Task: estimate the ML-r2SCAN+rVV10 with HSE06 band edges result for Pnma BaI2(001) on R-3 ScCl3(0001).
Answer: VBM of the film relative to the substrate 3.26 eV

Q: What does ML-r2SCAN+rVV10 with HSE06 band edges give for a C2/c Ba₂ZnO₃(010)/Fm3̄m KCl(100) junction?
A: The VBM of the film relative to the substrate is 2.43 eV.

Task: estimate the ML-r2SCAN+rVV10 with HSE06 band edges result for a Fm3̄m LiBr(100)/I4/mmm BaO₂(001) junction.
Answer: VBM of the film relative to the substrate -0.68 eV

Q: What does ML-r2SCAN+rVV10 with HSE06 band edges give for a P4/n SrBr₂(001)/Cmc2₁ Ca₃Ti₂O₇(100) junction, coincidence cell 2?
A: The VBM of the film relative to the substrate is -0.16 eV.